Estimates for ideal, clean interfaces

hexagonal NbN(10-12)/cubic Ir3Ge7(100) stack / estimated r2SCAN+rVV10 / work of separation (WoS): 3.97 J/m²
Au(001) on top of MoO2(−101) / estimated r2SCAN+rVV10 (remark: this method has passed no lab check, and failed one on pairs that react) / interfacial cleavage energy: 0.63 J/m²
P63/mmc MnAs(10-10) on F-43m BAs(110) / estimated r2SCAN+rVV10 (remark: this method failed a lab check: work of separation) / work of separation (WoS): 1.21 J/m²
rhombohedral KLaTe2(01-12)/orthorhombic RuSb2(010) stack / estimated r2SCAN+rVV10 / work of separation (WoS): 0.64 J/m²
tetragonal TiAl(110)/cubic ScAl3(100) stack / estimated r2SCAN+rVV10 / work of separation (WoS): 3.93 J/m²
AlB2-type YSi2(11-20)/Ruddlesden-Popper Ba2ZrS4(110) stack / estimated r2SCAN+rVV10 (remark: this method failed a lab check: work of separation) / work of separation (WoS): 0.71 J/m²
hexagonal TaS2(0001)/rhombohedral AlF3(0001) stack / estimated r2SCAN+rVV10 (remark: this method failed a lab check: work of separation) / work of separation (WoS): 0.16 J/m²
fcc Ni(111)/α-Pt2Si(112) stack / estimated r2SCAN+rVV10 / work of separation (WoS): 3.83 J/m²